Estimates, from a fitted model

# ML-estimated volume per atom [Å³ per atom]; ML-estimated thermal conductivity k [W/(m K)]; ML-estimated bulk modulus [GPa]; ML-estimated enthalpy of formation from the elements [eV/atom]; ML-estimated shear modulus G [gigapascals]
Cu<sub>0.26</sub>Zn<sub>0.74</sub>Sb<sub>2</sub>S<sub>4</sub> = 23.1 1.05 34.1 -0.42 17
PrGa<sub>3</sub>Cu<sub>0.8</sub>Pd<sub>0.2</sub> = 18.59 24.9 87 -0.59 45
Sm<sub>3</sub>Ir = 27.6 1.71 56 -0.53 18
Sr2NiSeO6 = 11.95 2.51 133 -2.12 48
Pb<sub>6</sub>(ZnO<sub>3</sub>)<sub>5</sub> = 13.07 2.51 139 -1.25 42
GeP2H2S6 = 21.1 2.20 13.4 -0.28 8
Ca<sub>3</sub>MgNb<sub>2</sub>O<sub>9</sub> = 11.96 2.33 144 -3.23 80
Ba<sub>4</sub>Al<sub>3</sub>SiO<sub>3</sub>F<sub>15</sub> = 13.69 1.70 69 -3.96 35
V<sub>4</sub>Fe<sub>3</sub>Bi<sub>2</sub>H<sub>22</sub>C<sub>16</sub>O<sub>20</sub> = 11.13 1.95 29.1 -0.85 15
Ti<sub>0.75</sub>Rh<sub>0.25</sub>S = 16.09 2.66 105 -1.38 54
SrTb<sub>2</sub>MgO<sub>5</sub> = 13.44 2.00 131 -3.53 77
KCdSiAs<sub>2</sub> = 25.5 1.62 37.9 -0.40 20
Co<sub>5</sub>Ir<sub>4</sub>Pd = 12.82 67 249 0.00 120
H<sub>4</sub>TeO<sub>5</sub> = 9.27 2.53 33.9 -1.04 23
Mg<sub>0.96</sub>Cu<sub>0.04</sub>O = 9.31 19.2 159 -3.01 120
RhSeCl = 20.3 7.2 41.1 -0.67 23
Ca3Ge2Ni3 = 20.4 16.6 65 -0.50 33
TaTeH<sub>6</sub>C<sub>2</sub>Br<sub>5</sub> = 19.46 1.09 11.0 -0.51 6.1
Li3BaBiP4O14 (P21) = 12.68 1.36 57 -2.54 36
EuGa<sub>2</sub>C<sub>2</sub>N<sub>3</sub>F<sub>8</sub> = 12.97 2.63 42.9 -2.15 24
Na<sub>2</sub>HgS<sub>2</sub> = 23.7 1.34 26.2 -0.88 13
TbYO<sub>3</sub> = 14.36 3.12 152 -3.89 74
FeSb2F12 = 13.87 1.83 24.1 -2.38 15
LiCd<sub>2</sub>BrO<sub>2</sub> = 16.33 2.50 64 -1.53 24
Na2OF = 12.76 4.65 46.1 -2.09 27
MnSeCl10O9 = 21.3 1.32 10.6 -0.45 5.8
HgRh (P4/mmm) = 16.40 62 155 0.00 50
P9H7SO3 = 15.60 2.66 12.5 -0.42 8
CuWO3Cl2 (P21/m) = 16.82 2.14 42.2 -1.54 24
GdGa<sub>10</sub>F<sub>2</sub> = 17.99 16.9 70 -0.78 32
CeGeNi<sub>5</sub> = 13.96 13.1 137 -0.44 60
YbNi0.35Ga6.65Au3 (R-3c) = 17.71 19.0 100 -0.38 31